A fitted model's guesses for known or invented materials:

a-B0.7Mg0.22Si0.08O1.245N0.123 | ML-r²SCAN (remark: a learned potential made the glass) | zero-frequency dielectric constant 5.2
orthorhombic Zn2SiO4 (Pnma, no. 62), substitutional neodymium on the zinc site | ML-HSE (remark: further charges may be stable; 4f levels left out) | donor level (1+/0) above Ev 4.6 eV
orthorhombic CuMgCoO4 (Imma, no. 74) | ML-HSE | optical permittivity ε_opt 5.9
single-layer Bi2Se3 in contact with Au (110) | ML-r²SCAN+rVV10 | unrelaxed work of separation W_sep 0.8 J/m2
tetragonal YSi2 (001) contact on tetragonal Ba2SnO4 (001) | ML-r²SCAN+rVV10 with HSE06 band edges (remark: this method failed a lab check) | electron Schottky barrier 0.7 eV
(001)-oriented monoclinic CdSbS2Cl surface (C2/m, no. 12), from the bulk band edges | ML-r²SCAN | VBM depth below vacuum 6.3 eV
(100)-oriented orthorhombic NaPS surface (Pnma, no. 62) | ML-r²SCAN+rVV10 | surface energy σ 0.3 J/m2
triclinic Mn3Ga4V6O24 (P-1, no. 2) | ML-r²SCAN+U | mh* 15 m_e